Estimated by a model fitted to DFT

zinc selenide (110) on an yttrium fluorosulfide (10-10) substrate by surrogate r²SCAN+rVV10 → W_sep 0.6 J/m2
palladium diarsenide (100) on an InGaSb2 (112) [zincblende (110)] substrate by surrogate r²SCAN+rVV10 (remark: this method failed a lab check: work of separation) → W_sep 1.1 J/m2
LaGa2 (10-11) on a lanthanum dihydride (111) substrate by surrogate r²SCAN+rVV10 → W_sep 1.4 J/m2
HoHg (111) on a Pd3S (001) substrate by surrogate r²SCAN+rVV10 → W_sep 3.7 J/m2
Hf5Si3 (10-10) on a zinc monoantimonide (100) substrate by surrogate r²SCAN+rVV10 (remark: this method failed a lab check: work of separation) → W_sep 2.5 J/m2
gallium antimonide (100) on a HfPdSn (100) substrate by surrogate r²SCAN+rVV10 → W_sep 2.6 J/m2
cubic copper(I) iodide (110) on a germanium monosulfide (001) substrate by surrogate r²SCAN+rVV10 → W_sep 0.3 J/m2
molybdenum (110) on a copper dialuminide (110) substrate by surrogate r²SCAN+rVV10 → W_sep 4 J/m2
NbIr3 (110) on a silver thiophosphate (100) substrate by surrogate r²SCAN+rVV10 (remark: this method failed a lab check: work of separation) → W_sep 2.5 J/m2
La4Ti3O12 (10-14) on a tantalum(V) nitride (110) substrate by surrogate r²SCAN+rVV10 → W_sep 1.7 J/m2
P63mc CdSe(10-10) on P-3m1 Ge2Sb2Te5(0001) by surrogate r²SCAN+rVV10 → W_sep 0.3 J/m2
R-3m PtCoO2(0001) on Fm-3m BaTe(100) by surrogate r²SCAN+rVV10 (remark: this method failed a lab check: work of separation) → W_sep 2.4 J/m2